Surrogate-model predictions

Crystal, Functional, Remark, Work of separation W_sep [J/m²]
Pnma Nb2C(201) on Pnma SrCO3(001), ML-estimated r2SCAN+rVV10, this method failed a lab check: work of separation, 1.5
CoGa(110)/TaGe₂(101̄0), ML-estimated r2SCAN+rVV10, -, 2.9
TiB₂(101̄2)/MnPt(110), ML-estimated r2SCAN+rVV10, -, 4
Y₂C₃(100)/LiI(100), ML-estimated r2SCAN+rVV10, this method failed a lab check: work of separation, 0.7
YH₂(111)/LiPd(0001), ML-estimated r2SCAN+rVV10, -, 2.5
Li(110) on SiO2(101) (α-cristobalite structure), ML-estimated r2SCAN+rVV10, this method failed a lab check: a work of adhesion's change between two substrates, 0.4
ScGe₂(010)/InP(110), ML-estimated r2SCAN+rVV10, this method failed a lab check: work of separation, 1.3
V₃Sb(100)/Ta₂C(101̄0), ML-estimated r2SCAN+rVV10, -, 5.5